formula; symmetry; system; functional; result
(001) BiHf3Te surface; P21/m; -; ML-RPBE; RPBE adsorption energy of N -1.9 eV
PS3Sr; P21/c; Va_S^{0}, sulfur chemical potential at its upper limit; ML-r2SCAN+rVV10; E_form 1.5 eV